# Approximate values from a learned model for materials that may not exist (not first-principles results)

| Compound | Symmetry | System | Functional | Remark | Result |
|---|---|---|---|---|---|
| Sr4GeN4 | C2/c | Ga on Ge's site | an ML model of the study of a defect (r2SCAN, against HSE06's band edges) | further charges may be stable | formation energy of the defect with the Fermi level at mid-gap, under growth conditions that favour it 0.94 eV |
| Nb6GaSb | Pm-3 | (201) surface | ML-DFT-r2SCAN | - | ΔE_ads(CH3) at the r²SCAN level -0.22 eV |
| Cd3As2 | Ia-3 | (111)-oriented surface | ML-DFT-r2SCAN | - | E_ad of Cl using r²SCAN -0.57 eV |
| Zr8Nb4Si6C | P4/mmm | (001)-oriented surface | ML-DFT-r2SCAN | - | surface energy per unit area 1.88 J/m² |
| Pt(001) on LaGaO3(010) (orthorhombic perovskite structure) | - | - | ML-r2SCAN+rVV10 with HSE06 band edges | - | electron Schottky barrier 3.30 eV |
| amorphous Al65Ir35 oxide | - | - | ML-DFT-r2SCAN | a learned potential made the glass | static relative permittivity ε_r 10.7 |
| Ca8Al2Pt2O17 | C2/c | - | ML-DFT-r2SCAN | - | bulk elastic modulus 122 GPa |
| ordered Sr0.75Ca0.25Al2 | P3m1 | - | ML-DFT-r2SCAN | - | bulk elastic modulus 53 GPa |
| interface between LuPt and Al2O3, interfacial oxygen 4.5 nm⁻² | - | - | ML-DFT-r2SCAN | a learned potential made the glass | work of adhesion W_ad for rigid separation 3.39 J/m² |
| amorphous bismuth lanthanum oxynitride (La/(Bi+La) = 0.18, N/(N+O) = 0.17) | - | - | ML-r2SCAN+rVV10 | a learned potential made the glass | density 7.68 g/cm³ |
| CdIn2BP3O13 | P63/m | neutral vacancy on the O sublattice (V_O), O-rich | ML-DFT-r2SCAN | - | formation energy E_f 4.58 eV |
| Ca6HfO8 | Fm-3m | N on O's site | ML-DFT-HSE06 | further charges may be stable | transition level ε(+1/0) measured from the VBM 1.42 eV |
| Si0.15625Ge0.75Sn0.09375/Si interface grown on GaAs(001) | - | - | ML-HSE06 + SOC | this method failed a lab check | band offset CBM(Si) − CBM(Si0.15625Ge0.75Sn0.09375) -0.70 eV |
| Fe9Rh3B4 | Pm | - | ML-DFT-r2SCAN | - | intrinsic resistivity at 300 K 56 micro-ohm cm |
| Cr3NiSi4 | R3 | (0001)-oriented surface | ML-DFT-r2SCAN | - | surface energy per unit area 1.92 J/m² |
| monolayer h-BN on Fe(110) | - | - | ML-r2SCAN+rVV10 with HSE06 band edges | this method failed a lab check | electron Schottky barrier 2.20 eV |